Estimates for ideal, clean interfaces

Formula  Theory  Remark  Result
Fm-3m PtIn2(111) on Pm-3m TmTl(111)  estimated r2SCAN+rVV10  -  work of separation (WoS) 2 J m⁻²
Pm-3m Ti3AlC(100) on Fmmm Rb2P3(111)  estimated r2SCAN+rVV10  this method failed a lab check: work of separation  work of separation (WoS) 1.6 J m⁻²
hexagonal Ta$_{4}$AlC$_{3}$(0001) on top of orthorhombic KCuO$_{2}$(110)  estimated r2SCAN+rVV10  this method failed a lab check: work of separation  work of separation (WoS) 2.5 J m⁻²
Ca(001) bonded to V$_{2}$O$_{5}$(001)  estimated r2SCAN+rVV10  this method failed a lab check: a work of adhesion's change between two substrates  interfacial cleavage energy 3.4 J m⁻²
orthorhombic Ru$_{2}$Si(001) on top of tetragonal CuAlS$_{2}$(101)  estimated r2SCAN+rVV10  this method failed a lab check: work of separation  work of separation (WoS) 1.8 J m⁻²
cubic LiGa(110) on top of tetragonal AgGaTe$_{2}$(103)  estimated r2SCAN+rVV10  this method failed a lab check: work of separation  work of separation (WoS) 1.2 J m⁻²
Pm-3n Mo3Ga(110) on Pm-3m SrMg(100)  estimated r2SCAN+rVV10  -  work of separation (WoS) 3 J m⁻²
cubic Au(110) on top of cubic LiI(100)  estimated r2SCAN+rVV10  this method failed a lab check: work of separation  work of separation (WoS) 0.6 J m⁻²
cubic BaSnO$_{3}$(100) on top of rhombohedral AgScO$_{2}$(01$\bar{1}$2)  estimated r2SCAN+rVV10  -  work of separation (WoS) 1.2 J m⁻²
I4/mcm Mo2B(101) on Fd-3m C(111)  estimated r2SCAN+rVV10  this method failed a lab check: work of separation  work of separation (WoS) 5.8 J m⁻²
tetragonal Mo$_{2}$N(001) on top of trigonal MgCl$_{2}$(0001)  estimated r2SCAN+rVV10  this method failed a lab check: work of separation  work of separation (WoS) 0.5 J m⁻²
Fd-3m ZrW2(100) on I41/a BaWO4(001)  estimated r2SCAN+rVV10  this method failed a lab check: work of separation  work of separation (WoS) 1.8 J m⁻²
hexagonal MnBi(10$\bar{1}$0) on top of hexagonal NbSi$_{2}$(0001)  estimated r2SCAN+rVV10  -  work of separation (WoS) 1.7 J m⁻²
cubic Fe$_{4}$N(100) on top of cubic GaN(110)  estimated r2SCAN+rVV10  this method failed a lab check: work of separation  work of separation (WoS) 3.1 J m⁻²
I4/m Nb5Se4(110) on Pm-3m Ti3AlN(110)  estimated r2SCAN+rVV10  -  work of separation (WoS) 2.6 J m⁻²
TiO$_{2}$(110) [P4$_{2}$/mnm] on top of cubic NaBr(110)  estimated r2SCAN+rVV10  -  work of separation (WoS) 0.3 J m⁻²
cubic LiTl(110) on top of cubic CaO(100)  estimated r2SCAN+rVV10  this method failed a lab check: work of separation  work of separation (WoS) 0.8 J m⁻²
cubic Fe$_{3}$O$_{4}$(100) on top of tetragonal SrNb$_{4}$O$_{6}$(001)  estimated r2SCAN+rVV10  -  work of separation (WoS) 1.9 J m⁻²
P6/mmm ThIr5(10-10) on P-1 HfZrO4(001) [baddeleyite (001)]  estimated r2SCAN+rVV10  this method failed a lab check: work of separation  work of separation (WoS) 2.4 J m⁻²
rhombohedral NaHF$_{2}$(11$\bar{2}$0) on top of HfO$_{2}$(010) [Pbca]  estimated r2SCAN+rVV10  -  work of separation (WoS) 1.5 J m⁻²
tetragonal LiOH(001) on top of tetragonal ThOS(001)  estimated r2SCAN+rVV10  -  work of separation (WoS) 0.2 J m⁻²
orthorhombic Ir$_{2}$Si(010) on top of tetragonal CoPt(001)  estimated r2SCAN+rVV10  -  work of separation (WoS) 5.4 J m⁻²
cubic Fe$_{3}$Al(111) on top of hexagonal NbN(10$\bar{1}$0)  estimated r2SCAN+rVV10  -  work of separation (WoS) 3.5 J m⁻²
orthorhombic GeS(001) on top of orthorhombic InPO$_{4}$(011)  estimated r2SCAN+rVV10  -  work of separation (WoS) 0.6 J m⁻²
tetragonal MoO$_{2}$(101) on top of orthorhombic PbZrO$_{3}$(011)  estimated r2SCAN+rVV10  this method failed a lab check: work of separation  work of separation (WoS) 1.3 J m⁻²
cubic LaBi(100) on top of cubic TbZn(110)  estimated r2SCAN+rVV10  -  work of separation (WoS) 1.5 J m⁻²
trigonal CaMg$_{2}$N$_{2}$(0001) on top of hexagonal Sc$_{2}$O$_{2}$S(0001)  estimated r2SCAN+rVV10  -  work of separation (WoS) 1.7 J m⁻²
P-3m1 Sc2C(0001) on F-43m ZnS(100)  estimated r2SCAN+rVV10  this method failed a lab check: work of separation  work of separation (WoS) 2.3 J m⁻²
tetragonal TiH$_{2}$(101) on top of orthorhombic IrSi(010)  estimated r2SCAN+rVV10  -  work of separation (WoS) 3.1 J m⁻²
tetragonal V$_{5}$Si$_{3}$(110) on top of cubic Nb(111)  estimated r2SCAN+rVV10  -  work of separation (WoS) 4.5 J m⁻²
monoclinic Sr$_{2}$Ru$_{3}$O$_{10}$(10$\bar{1}$) on top of cubic CuS$_{2}$(100)  estimated r2SCAN+rVV10  -  work of separation (WoS) 1.1 J m⁻²
Cd(0001) bonded to Zr-terminated ZrB$_{2}$(0001)  estimated r2SCAN+rVV10  this method has passed no lab check, and failed one on pairs that react  interfacial cleavage energy 2.8 J m⁻²